ML-r2SCAN+U gives Mn2FeNbO6 [R3] (at 300 K) a frequency below which heat is carried (50%) of 66 cm-1.
ML-r2SCAN+U gives triclinic ZrFeF7 [P-1] (at 300 K) a frequency below which heat is carried (50%) of 63 cm-1.
ML-DFT (r2SCAN) predicts that Rb2AgAs [Cmcm] (at 300 K) has a frequency below which heat is carried (50%) of 30 cm-1.
ML-DFT (r2SCAN) gives Hg3Zn5Se8 [Pm] (at 300 K) a frequency below which heat is carried (50%) of 29 cm-1.
ML-r2SCAN+rVV10 predicts that orthorhombic AlSr2BaP3 [Cmce] (at 300 K) has a frequency below which heat is carried (50%) of 37 cm-1.
ML-DFT (r2SCAN) gives CdBeSe2 [I-42d] (at 300 K) a frequency below which heat is carried (50%) of 33 cm-1.
ML-r2SCAN+rVV10 gives monoclinic SnZnCu2Te2Se2 [C2] (at 300 K) a frequency below which heat is carried (50%) of 31 cm-1.
ML-r2SCAN+rVV10 predicts that tetragonal ordered Hg0.5Zn0.5Te [I-42d] (at 300 K) has a frequency below which heat is carried (50%) of 19 cm-1.